Rough figures, taken from calculations and perturbed at random

Crystal, Case, Functional, Transition level above valence band (+1/-1) [eV]
monoclinic hafnium oxide, pair made of the N interstitial and substitutional Si on the Hf site, approximate HSE06 hybrid DFT, 2.9